Approximate values from a learned model for possibly hypothetical materials

According to ML-RPBE, the Cd<sub>4</sub>Cu<sub>3</sub>O<sub>12</sub>(310) surface (Im-3, No. 204) has an O adsorption energy (RPBE) of 2.45 eV.
According to ML-r²SCAN+rVV10 with HSE06 band edges, the single-layer WSSe (S side down)/ZrSiTe interface (remark: this method failed a lab check) has an n-type SBH of 0.94 eV.